Surrogate-model predictions

- β-Ga2O3, single Be interstitial and an extra Cr atom between lattice sites side by side: ML-predicted HSE06 (remark: shallow levels aren't counted) distance of the +3/+2 level below the conduction band 1.42 eV
- monoclinic HfO2 (space group P21/c), nearest-neighbor pair of a N atom at an interstitial site and a N interstitial: ML-estimated HSE06 (remark: shallow levels aren't counted) charge transition level (+2/0) below the conduction band minimum 3.34 eV